## Ca2Ta8Al3WAu7 [Pmmm, orthorhombic]
ML-r2SCAN meta-GGA results
plasma energy ħω_p: 3.13 eV

## SrLa4Ti4O15 [P3c1, trigonal]
ML-HSEsol results
predicted E_g: 4.56 eV